Learned estimates of DFT results for known or invented materials (not first-principles results)

With ML-r²SCAN+rVV10, we obtain for two-layer ThNI (remark: this method failed a lab check) a work of adhesion (Wad) of 0.277 J/m2.
Calculations on two-layer PbS with ML-r²SCAN+rVV10 (remark: this method failed a lab check) yield a work of adhesion (Wad) of 0.388 J/m2.
With ML-r²SCAN+rVV10, we obtain for bilayer Ta2S (remark: this method failed a lab check) a work of adhesion (Wad) of 0.622 J/m2.
With ML-r²SCAN+rVV10, we obtain for bilayer Hf3Te2 (remark: this method failed a lab check) a work of adhesion (Wad) of 0.459 J/m2.
With ML-r²SCAN+rVV10, we obtain for two-layer Fe(OH)2 (remark: this method failed a lab check) a work of adhesion (Wad) of 0.590 J/m2.
With ML-r²SCAN+rVV10, we obtain for two-layer NaMo2O2Br6 (remark: this method failed a lab check) a work of adhesion (Wad) of 0.229 J/m2.
Calculations on two-layer YPS4 with ML-r²SCAN+rVV10 (remark: this method failed a lab check) yield a work of adhesion (Wad) of 0.217 J/m2.
Calculations on two-layer Ta2Te3 with ML-r²SCAN+rVV10 (remark: this method failed a lab check) yield a work of adhesion (Wad) of 0.352 J/m2.